Machine-learning estimates, not calculations

Crystal & Theory & Remark & Work of separation [J/m2] \\
\hline
bismuth(0001) bonded to CuAl2-type ditantalum silicide (112) & estimated r2SCAN+rVV10 & this method has passed no lab check, and failed one on pairs that react & 1.34 \\
barium oxide (100) covered by Pt$_{2}$Si$_{3}$(10$\bar{1}$0) & estimated r2SCAN+rVV10 & this method failed a lab check: work of separation & 1.47 \\
P63/mmc GaS(0001) on Fm-3m Mg2Sn(111) & estimated r2SCAN+rVV10 & - & 0.36 \\
Ba$_{3}$P$_{2}$O$_{8}$(01$\bar{1}$5) covered by Nb$_{6}$C$_{5}$(110) & estimated r2SCAN+rVV10 & this method failed a lab check: work of separation & 1.55 \\
Na$_{2}$HgO$_{2}$(001) covered by silicon carbide (110) [F$\bar{4}$3m] & estimated r2SCAN+rVV10 & - & 0.88 \\
nickel(111) bonded to CrB-type vanadium monoboride (111) & estimated r2SCAN+rVV10 & this method has passed no lab check, and failed one on pairs that react & 5 \\
TiRu(110) covered by trinickel phosphide (110) & estimated r2SCAN+rVV10 & - & 3.96 \\
tantalum hemicarbide (01$\bar{1}$1) covered by neodymium hexaboride (111) & estimated r2SCAN+rVV10 & - & 2.84 \\
La$_{2}$TiO$_{5}$(001) covered by HfW$_{2}$(110) & estimated r2SCAN+rVV10 & this method failed a lab check: work of separation & 2.31 \\
cadmium silicon arsenide (101) covered by titanium diboride (10$\bar{1}$2) & estimated r2SCAN+rVV10 & this method failed a lab check: work of separation & 1.89 \\
cobalt monosilicide (111) covered by thallium(10$\bar{1}$1) & estimated r2SCAN+rVV10 & - & 2.01 \\
tin telluride (110) covered by rubidium auride (110) & estimated r2SCAN+rVV10 & - & 0.61 \\
potassium(110) bonded to γ-LiAlO2-type lithium aluminate (100) & estimated r2SCAN+rVV10 & this method failed a lab check: a work of adhesion's change between two substrates & 0.31 \\
Fdd2 Ag2O3(010) on P63/mmc GaSe(0001) & estimated r2SCAN+rVV10 & - & 0.66 \\
vanadium(110) bonded to litharge-type lead(II) oxide (001) & estimated r2SCAN+rVV10 & this method failed a lab check: a work of adhesion's change between two substrates & 0.88 \\
R-3m KBiS2(11-20) on R-3 BaSnF6(01-12) & estimated r2SCAN+rVV10 & - & 0.46 \\